- Tb2MnAl: ML-estimated hardness ~ 4.98 GPa